Surrogate-model predictions

A magnesium–sulfur defect pair (Mg_Si–S_Si) in Si was studied in ML-predicted HSE06, where its binding energy Eb (positive means attraction) for Fermi energy at the valence band edge equals 1.77 eV.
Within surrogate HSE06, a carbon–lithium defect pair (C_O–Li_Zr) in monoclinic ZrO2 is found to have a binding energy Eb (positive means attraction) for (C_O–Li_Zr)[5-] formed from C_O[2-] + Li_Zr[3-] of -1.75 eV.
Interstitial ruthenium diffusion in BAs (space group F-43m, #216) (zinc-blende, 1+ charge state) was studied in surrogate r2SCAN, where its migration barrier equals 1.91 eV.
A calcium–zirconium defect pair (Ca_Ge–Zr_Ge) in quartz-type GeO2 was studied in estimated HSE06, where its binding energy Eb (positive means attraction) for neutral pair from neutral constituents equals 0.88 eV.
Within surrogate r2SCAN, aluminum-vacancy-assisted migration of aluminum-site tantalum in Al2O3 (space group R-3c, #167) (corundum, 1- charge state) is found to have a migration barrier of 2.8 eV.
Within estimated HSE06, Ag on C's site next to a vacancy of C in C (space group Fd-3m) is found to have a binding energy Eb (positive means attraction) for neutral pair from neutral constituents of 9.26 eV.
Within ML-predicted HSE06, S on C's site next to interstitial Be in 3C-SiC (space group F-43m) is found to have a binding energy Eb (positive means attraction) for (S_C–Be_i)[+] formed from S_C[2+] + Be_i[0] + e⁻ of 0.24 eV.
Within ML-estimated HSE06, a cadmium–chlorine defect pair (Cd_B–Cl_i) in c-BN is found to have a binding energy Eb (positive means attraction) for (Cd_B–Cl_i)[+] formed from Cd_B[0] + Cl_i[+] of 0.85 eV.
Interstitial nitrogen diffusion in HfO2 (space group P21/c, #14) (monoclinic, 3- charge state) was studied in ML-estimated r2SCAN, where its migration barrier equals 2.07 eV.
Within ML-HSE06, a sodium–oxygen defect pair (Na_i–O_i) in quartz (SiO2) (space group P3221, #154) is found to have a binding energy Eb (positive means attraction) for (Na_i–O_i)[-] formed from Na_i[+] + O_i[2-] of 2.9 eV.
A sodium–titanium defect pair (Na_La–Ti_La) in hexagonal La2O3 was studied in estimated HSE06, where its binding energy Eb (positive means attraction) for (Na_La–Ti_La)[+] formed from Na_La[0] + Ti_La[+] equals 0.58 eV.
A sodium–silicon defect pair (Na_In–Si_In) in c-In2O3 was studied in ML-estimated HSE06, where its binding energy Eb (positive means attraction) for (Na_In–Si_In)[+] formed from Na_In[0] + Si_In[+] equals 1.1 eV.
Within surrogate r2SCAN, iridium-vacancy-assisted migration of iridium-site chromium in Ir is found to have a migration barrier of 2.41 eV.
Within ML-estimated HSE06, a germanium–iron defect pair (Ge_Y–Fe_i) in C-type Y2O3 is found to have a binding energy Eb (positive means attraction) for (Ge_Y–Fe_i)[3-] formed from Ge_Y[3-] + Fe_i[0] of 1.09 eV.
A tin–tungsten defect pair (Sn_La–W_Al) in rhombohedral LaAlO3 was studied in ML-predicted HSE06, where its binding energy Eb (positive means attraction) for (Sn_La–W_Al)[3+] formed from Sn_La[+] + W_Al[2+] equals 0.04 eV.
Within ML-predicted HSE06, a cobalt–hydrogen defect pair (Co_i–H_i) in AlN (remark: shallow levels aren't counted) is found to have a trap level Et − Ev (3+/2+) of 0.76 eV.